compound	symmetry	system	theory	remark	result
Y(OH)2Cl	No. 11	-	ML-r²SCAN	-	mean electron mass 1.09 m_e
melt-quenched amorphous Zn0.59Hf0.41O1.41	-	-	ML-r²SCAN+rVV10	a learned potential made the glass	Young's modulus 112 GPa
bilayer MgBr2	-	-	ML-r²SCAN+rVV10	this method failed a lab check	work of separation 0.175 J/m²
ScCoSn	No. 129	Co–Sn antisite pair, charge: 0	ML-r²SCAN	-	energy to exchange two nearby atoms 2.27 eV
Sr3Sc2O5S	No. 7	Sr diffusing interstitially, ion charge: 2, path: the easiest	ML-HSE06 on a learned potential's paths	-	migration barrier 0.49 eV
Ca2Ag3MgRu4	No. 115	-	ML-r²SCAN	-	plasma frequency 3.42 eV
interface of InAs with In0.25Al0.75As0.1875Sb0.8125, (001) orientation, at the in-plane lattice constant of InP	-	-	ML-HSE06 + SOC	this method failed a lab check	hole barrier from the first layer into the second -0.37 eV
La2YBiO6	Fm-3m	-	ML-GW (G0W0 from r²SCAN)	-	predicted band gap 4.30 eV